# Estimates from a network trained on simulations

Crystal  Space group  Case  Method  Remark  Result
Ag1 Na3 Te2  Ibam  at 300 kelvin  ML-r²SCAN  -  kL (no isotope scattering) 0.72 W/(m K)
Cd1 Mg1 O3 Zn1  Cc  (110) surface plane  ML-r²SCAN  -  VBM depth below vacuum 5.86 eV
Cd1 O3 Te1  Pbca  (010) surface plane  ML-r²SCAN  -  VBM depth below vacuum 6.48 eV
O12 Sb1 Te3 W2  Pc  (110) surface plane, from the bulk band edges  ML-HSE06  -  VBM depth below vacuum 5.65 eV
C2 Cr1 Mo1  Pmm2  (001) surface plane  an ML model of the study of adsorption in HSE06+D4 (starting from r²SCAN's structures)  -  S* adsorption energy ΔE_ads (hybrid DFT, HSE06+D4) -2.85 eV
KTaO3/SrHfO3 on Ba0.5Ca0.5TiO3(001)  -  -  an ML model of a dielectric-dependent hybrid with spin–orbit coupling  this method failed a lab check  conduction band offset (SrHfO3 relative to KTaO3) 2.40 eV
Nb5 Pd2 Ta4  P-1  (011) surface plane  ML-r²SCAN  -  surface energy 2.46 J m⁻²
I2 O1 Rb4  I4/mmm  -  ML-r²SCAN  -  conduction-band effective mass 0.37 m₀
N4 Th1 Zr2  Fd-3m  Mn substituting for Th  ML-HSE06  further charges may be stable  trap level Et − Ev (0/-1) 0.54 eV
glassy Si21.6La10.4Y5.2O55.3N7.5  -  -  ML-r²SCAN  a learned potential made the glass  formation energy -3.06 eV atom⁻¹
Bi3 Ni1 Y12 Zn5  Cmc21  -  ML-HSE06  -  predicted band-gap energy 0.00 eV
As3 Se6 Y1  P21/m  (001) surface plane  ML-r²SCAN+rVV10  -  VBM depth below vacuum 5.42 eV
junction between AlGaN (Al fraction 0.0625) and InGaN (In fraction 0.25) grown on Al0.8125Ga0.1875N(0001)  -  -  ML-HSE06 with spin–orbit coupling  this method failed a lab check  valence band offset (Al0.0625Ga0.9375N relative to In0.25Ga0.75N) -0.39 eV
tetragonal TlSe(110)/monoclinic Pd7Se2(001)  -  -  ML-r²SCAN+rVV10  this method failed a lab check  work per unit area to separate the interface into two free surfaces 1.46 J m⁻²
WIr3 deposited on O-terminated diamond(110)  -  -  ML-r²SCAN  -  γ_int 2.00 J m⁻²
zinc-blende BeTe(110)/tetragonal CuGaSe2(101) heterostructure  -  -  ML-r²SCAN+rVV10 with HSE06 band edges  -  valence band offset (BeTe relative to CuGaSe2) 0.05 eV
MgCd2As2  P-3m1  -  ML-HSE06  -  predicted band-gap energy 0.53 eV
La(111)/rock salt-structured LiF(110)  -  -  ML-r²SCAN+rVV10  this method failed a lab check  reversible work per unit area to separate the interface into two free surfaces 0.64 J m⁻²
amorphous Ta84Ti16 oxide  -  -  ML-r²SCAN+rVV10  a learned potential made the glass  tensile modulus 95 GPa
N3 Nb4  Cmcm  (001) surface plane  ML-RPBE  -  RPBE-calculated hydrogen adsorption energy ΔE_H* -0.75 eV
Al2 Mg1 O6 Ti1  P-3m1  -  ML-r²SCAN  -  shear elastic modulus 100 GPa
Cu2 Hf2 Ni1 O16 Ta4  R-3m  -  ML-r²SCAN+U  -  predicted band-gap energy 1.86 eV
Cr1 Mo6 Ti2  P-3m1  -  ML-r²SCAN  -  shear elastic modulus 84 GPa
Cu4 La1 Pd1  Fmm2  -  ML-r²SCAN  -  shear elastic modulus 32.7 GPa